Surrogate-model predictions

* Ga2 O3 [No. 12], B interstitial migration, β-phase, 1- charge state: estimated DFT (r2SCAN) migration barrier 1.59 eV